Machine-learning estimates, not calculations

- m-HfO2, K-N pair (K_i–N_i): ML-HSE06 hybrid DFT association energy ((K_i–N_i)⁰ from K_i¹⁺ + N_i¹⁻, > 0 is attractive) 0.61 eV
- α-Al2O3 [No. 167], Nb-Zr pair (NbAl–ZrAl): estimated HSE06 hybrid DFT association energy ((Nb_Al–Zr_Al)¹⁺ from Nb_Al⁰ + Zr_Al¹⁺, > 0 is attractive) 0.75 eV